# Estimates from a network trained on simulations for real and hypothetical materials (not first-principles results)

| compound | symmetry | case | method | result |
|---|---|---|---|---|
| AuGa₂(101) surface | P4/mmm | - | ML-r2SCAN | adsorption energy of CO calculated with the r²SCAN functional -0.4 eV |
| Er₇Sb₁₀(110) surface | I4̄ | - | ML-RPBE | adsorption energy of atomic hydrogen at the GGA-RPBE level -0.1 eV |
| MgHf₃Sb₄(112) surface | Cmmm | - | an ML model of the study of adsorption in HSE06 (starting from r2SCAN's structures) | hybrid-DFT (HSE06) adsorption energy for *S -1.8 eV |
| Fe₃Al₄Ge₂(011̄3) surface | P3̄m1 | - | ML-RPBE | adsorption energy of atomic oxygen at the GGA-RPBE level -1.1 eV |
| LuVO4 | I41/a | (001) surface | an ML model of the study of adsorption in HSE06 (starting from r2SCAN+rVV10's structures) | hybrid-DFT (HSE06) adsorption energy for *O 3.5 eV |
| TiO(NO₃)₂(104) surface | P2₁/c | - | ML-RPBE | adsorption energy of atomic nitrogen at the GGA-RPBE level 2.8 eV |
| Sc₃NbAs₂O₉(113̄) surface | Pnma | - | an ML model of the study of adsorption in HSE06+D4 (starting from r2SCAN's structures) | adsorption energy E_ads of CO calculated using HSE06 with the D4 dispersion correction -1.0 eV |
| PtAgGa₂(101̄0) surface | P3̄m1 | - | ML-r2SCAN | meta-GGA (r2SCAN) adsorption energy for *F -0.9 eV |
| Hf₃VC₂(0001) surface | P6₃/mmc | - | ML-RPBE | adsorption energy of atomic carbon at the GGA-RPBE level 1.1 eV |
| W₂Hf(001) surface | I4/mcm | - | ML-r2SCAN | meta-GGA (r2SCAN) adsorption energy for *H -1.1 eV |
| Pd₁₆O₇(110) surface | I4̄3m | - | ML-RPBE | adsorption energy of atomic hydrogen at the GGA-RPBE level -0.6 eV |
| TiNbRe2 | Fm-3m | (110) surface | ML-RPBE | adsorption energy of atomic nitrogen at the GGA-RPBE level -1.8 eV |
| KEuPSe₄(010) surface | Pnma | - | an ML model of the study of adsorption in HSE06+D4 (starting from r2SCAN's structures) | HSE06+D4 adsorption energy of sulfur 0.0 eV |
| Ca₂La₉Mg₃Ag₈(111) surface | Fm3̄m | - | ML-RPBE | adsorption energy of atomic chlorine at the GGA-RPBE level -2.8 eV |
| Mn₂Sb₂Pd₉Pt₂Au₂(011̄) surface | P1̄ | - | ML-r2SCAN | meta-GGA (r2SCAN) adsorption energy for *F -0.2 eV |
| BaScCd₄P₄(001) surface | P4/mmm | - | ML-r2SCAN | meta-GGA (r2SCAN) adsorption energy for *H -0.1 eV |